Output of a DFT surrogate for known or invented materials (not first-principles results)

crystal  symmetry  theory  hyperbolic bandwidth [eV]
Ti2Ni2Ru  P4/mbm  ML-r2SCAN meta-GGA  0.000
In2ScS4  Cmce, orthorhombic  ML-r2SCAN+rVV10  0.229
PtPd3Ir2Mn2  P-4m2, tetragonal  ML-r2SCAN meta-GGA  0.000
Ba2CaRh6  P6/mmm  ML-r2SCAN meta-GGA  0.000
Sc3Cr2CuSi4Pd13  Cm, monoclinic  ML-r2SCAN meta-GGA  0.000
Ba2Sr2MgGaPt3  P-6m2  ML-r2SCAN+rVV10  0.000
PdAg4Zn5  P4/mmm  ML-r2SCAN meta-GGA  0.000
CuHfSb  P63mc, hexagonal  ML-r2SCAN meta-GGA  0.000
Ta12Nb6Ga17Mo3  I-42m  ML-r2SCAN meta-GGA  0.000
PdRh8  I4/mmm, tetragonal  ML-r2SCAN meta-GGA  0.000
Lu5S2  C2/c, monoclinic  ML-r2SCAN meta-GGA  0.000
La2CuN  Cmcm  ML-r2SCAN meta-GGA  0.000
BiCu2  Immm, orthorhombic  ML-r2SCAN meta-GGA  0.000
PbNi2TiCaLi  Cm, monoclinic  ML-r2SCAN meta-GGA  0.000
La3IrZn3  C2/m  ML-r2SCAN meta-GGA  0.000
Sc2HfGa6  P6/mmm  ML-r2SCAN meta-GGA  0.000
Ca2Se  R-3m, rhombohedral  ML-r2SCAN+rVV10  0.216
Hf3Zn2Au3  P-62m  ML-r2SCAN meta-GGA  0.000
Li2Ta3  P4/mbm, tetragonal  ML-r2SCAN meta-GGA  0.000
AuPt7Pd4Zn18Sr6  Immm, orthorhombic  ML-r2SCAN meta-GGA  0.000
Al2Y8Te3S3  P2/m, monoclinic  ML-r2SCAN+rVV10  0.000
Ga4PtBa  Pmma, orthorhombic  ML-r2SCAN meta-GGA  0.000
MnNi5Sb6  Immm  ML-r2SCAN meta-GGA  0.000
Au4Bi4Ga2Sr3  R-3, rhombohedral  ML-r2SCAN+rVV10  0.000
Ta3MgS6  P6322, hexagonal  ML-r2SCAN meta-GGA  0.324
Al8Cr2Mo  P21/m, monoclinic  ML-r2SCAN meta-GGA  0.000
Pd5Ni3  P4/mmm, tetragonal  ML-r2SCAN meta-GGA  0.000
Rh2Ba5As  I4/mcm, tetragonal  ML-r2SCAN meta-GGA  0.000
Sn2AuYLa  P21/m, monoclinic  ML-r2SCAN meta-GGA  0.000
In5Zn2TiSc4Mg8  P4/mmm, tetragonal  ML-r2SCAN meta-GGA  0.000
AlIn2Pd8  C2/m, monoclinic  ML-r2SCAN meta-GGA  0.000
Zr6Nb5Sc  Cmmm  ML-r2SCAN meta-GGA  0.000